Surrogate-model predictions

Calculations on the CsCl-type NdZn (111)/rhombohedral Pt3Te4 (0001) interface with estimated r²SCAN+rVV10 yield an ideal work of separation (W_sep) of 2.1 J/m^2.
With estimated r²SCAN+rVV10, we obtain for the tetragonal NbP (001)/tetragonal Sn (100) interface an ideal work of separation (W_sep) of 3 J/m^2.
With estimated r²SCAN+rVV10, we obtain for the fcc Al (111)/tetragonal Co2B (211) interface an ideal work of separation (W_sep) of 3.9 J/m^2.
With estimated r²SCAN+rVV10, we obtain for the hexagonal Sc5Si3 (0001)/trigonal Er2O2Se (0001) interface (remark: this method failed a lab check: work of separation) an ideal work of separation (W_sep) of 1.9 J/m^2.
With estimated r²SCAN+rVV10, we obtain for the hexagonal Ti2AlC (0001)/TaN (11-20) (P-6m2) interface an ideal work of separation (W_sep) of 4.1 J/m^2.
Calculations on Fm-3m CaTe(100) on P-4m2 HgCdTe2(112) [zincblende (110)] with estimated r²SCAN+rVV10 yield an ideal work of separation (W_sep) of 0.2 J/m^2.
Calculations on the hexagonal NbAu2 (11-20)/chalcopyrite MgGeP2 (110) interface with estimated r²SCAN+rVV10 (remark: this method failed a lab check: work of separation) yield an ideal work of separation (W_sep) of 2.1 J/m^2.
Calculations on W (110)/fluorite-structured SrF2 (111) with estimated r²SCAN+rVV10 (remark: this method failed a lab check: a work of adhesion's change between two substrates) yield a separation work of 0.6 J/m^2.